# Values estimated by a neural network for real and hypothetical materials (not simulated directly)

ML-DFT (r2SCAN) predicts that NaRbMgSe2 (P3m1, trigonal) has a me*[001] of 0.256 m_e.
ML-DFT (r2SCAN) gives BaSr3Sn2Ge2Au4 (P-6m2, hexagonal) a R(550 nm) of 48.4 %.